Machine-learning estimates, not calculations

4H-SiC, nearest-neighbor pair of Se on the C site and substitutional Ge on the Si sublattice
functional: estimated HSE06
binding energy (positive if they attract) (between neutral defects): -0.03 eV

α-Al2O3 in R-3c, F_O-Li_i pair
functional: surrogate HSE06
binding energy at E_F = the conduction band's bottom: 1.27 eV

wurtzite AlN, one Ba atom in place of a host Al atom next to interstitial H
functional: ML-HSE06
Fermi-level-dependent binding energy at the valence band's top: 0.54 eV

m-HfO2, Mn_Hf-F_i pair
functional: ML-predicted HSE06
binding energy (positive if they attract) (between neutral defects): 0.79 eV

Si (silicon), interstitial vanadium neighboring a substitutional selenium impurity
functional: ML-predicted HSE
binding energy (positive if they attract) (between neutral defects): 1.23 eV

wurtzite GaN, Cl_N-Ti_Ga complex
functional: ML-predicted HSE06
complex binding energy with E_F at the valence band's top: -0.95 eV

beta-Si3N4 in P63/m, single Mg atom replacing Si with an extra C atom between lattice sites as its nearest neighbour
functional: ML-predicted HSE06
binding energy with pair and constituents neutral: 4.42 eV

α-quartz SiO2, Mg_Si-Te_O complex
functional: surrogate HSE06
charge-neutral pair binding energy: 5.01 eV

HfZrO4 in Pc, complex of W replacing a Hf atom and a Fe interstitial, an ordered alloy
functional: ML-HSE06
binding energy with the Fermi level at the conduction band's bottom: 0.36 eV

monoclinic ZrO2, vacancy on the zirconium site beside nitrogen on the oxygen site
functional: ML-HSE06
binding energy associated with N_O(+4) + v_Zr(0) → N_O–v_Zr(+4): 4.48 eV

β-Ga2O3, complex of In substituting for Ga and interstitial Fe at nearest-neighbour separation
functional: ML-HSE06
binding energy (positive if they attract) (between neutral defects): 0.07 eV